# Surrogate-model predictions for real and hypothetical materials

Compound	Symmetry	System	Functional	Energy required to interchange two atoms on nearby lattice sites [eV]
trigonal BaMg2As2	P-3m1	pair of Ba_Mg and Mg_Ba antisite defects, charge: 0	ML-r2SCAN+rVV10	3.33
orthorhombic La3Ir	Pnma	pair of Ir_La and La_Ir antisite defects, charge: 0	ML-r²SCAN	4.17